formula	space group	functional	hole mass [m_e]
ScOsH$_{5}$	Cmcm, no. 63	ML-DFT (r2SCAN)	1.06
Lu$_{2}$TeO$_{6}$	P2$_{1}$/c, no. 14	ML-DFT (r2SCAN)	7.4